Estimates for ideal, clean interfaces

compound, method, remark, work of separation [J/m²]
P213 RhSi(100) on I4/mmm TiAl3(101), ML-r²SCAN+rVV10, -, 3.22
Fm-3m ZrO2(110) on Pnma YF3(010), ML-r²SCAN+rVV10, -, 1.24
SrZrO3 (100) (Pm-3m) with a Mo3B2 (201) (P4/mbm) overlayer, ML-r²SCAN+rVV10, this method failed a lab check: work of separation, 1.58
RbSmSe2 (10-14) (R-3m) with a TiAl3 (001) (I4/mmm) overlayer, ML-r²SCAN+rVV10, this method failed a lab check: work of separation, 1.11
SnS (100) (Pnma) with a DyCl3 (010) (Cmcm) overlayer, ML-r²SCAN+rVV10, -, 0.3
NbRh3 (110) (Pm-3m) with a LaCd (100) (Pm-3m) overlayer, ML-r²SCAN+rVV10, -, 4.23
SnO2 (101) (P42/mnm) with a PtO2 (110) (Pnnm) overlayer, ML-r²SCAN+rVV10, -, 1.9
SnSe (100) (Pnma) with a PtIn2 (110) (Fm-3m) overlayer, ML-r²SCAN+rVV10, this method failed a lab check: work of separation, 0.84
IrO2 (100) (P42/mnm) with a MnIr (112) (P4/mmm) overlayer, ML-r²SCAN+rVV10, -, 3.44
MoTe2 (0001) (P63/mmc) with a BaNb7O9 (001) (P4/mmm) overlayer, ML-r²SCAN+rVV10, this method failed a lab check: work of separation, 0.67
FeSi (110) (P213) with a Zr5Te4 (100) (I4/m) overlayer, ML-r²SCAN+rVV10, this method failed a lab check: work of separation, 1.88
AgAlTe2 (110) (I-42d) with a ScPdSb (110) (F-43m) overlayer, ML-r²SCAN+rVV10, -, 1.51